Estimated by a model fitted to DFT

β-Ga2O3, nearest-neighbour pair of the Sr-on-Ga substitution and an extra Ga atom between lattice sites by surrogate HSE06 (remark: shallow levels aren't counted) -> transition level below conduction band (+2/0) 0.15 eV
ZB GaAs, As_i-Ni_i complex by surrogate HSE06 (remark: shallow levels aren't counted) -> 0/-1 thermodynamic level below the CBM 0.47 eV
Cu2O [Pn-3m], Na at a site normally held by Cu paired with Hf occupying one Cu site at nearest-neighbour distance by ML-estimated HSE06 (remark: shallow levels aren't counted) -> ε(0/-1) measured down from the conduction band edge 0.02 eV
wurtzite AlN, Nb_Al-Na_i pair by estimated HSE06 (remark: shallow levels aren't counted) -> +2/+1 transition level relative to the CBM (downward) 2.43 eV
quartz-type GeO2, Si atom occupying a Ge site beside a Ca_Ge substitution by estimated HSE06 (remark: shallow levels aren't counted) -> transition level below conduction band (+1/0) 4.46 eV
theta-Al2O3, single B atom replacing Al adjacent to C substituting for O by ML-estimated HSE06 (remark: shallow levels aren't counted) -> depth of the -1/-2 level below the CBM 1.52 eV
tetragonal SrTiO3, Cd_Sr substitution paired with iron on the titanium site by ML-predicted HSE06 (remark: shallow levels aren't counted) -> transition level below conduction band (-1/-2) 0.27 eV
bromellite (BeO), Se_O-Si_O pair by ML-estimated HSE06 (remark: shallow levels aren't counted) -> ε(+4/+2) measured down from the conduction band edge 7.67 eV